Re: ML-estimated high-frequency dielectric constant of Y2FeBr8
It's 3.8.